Estimated by a model fitted to DFT

At the ML-predicted r2SCAN+rVV10 level, P63/mmc Ru(0001) on P4/mmm NbRu(111) shows an interfacial work of separation of 4.9 J/m2.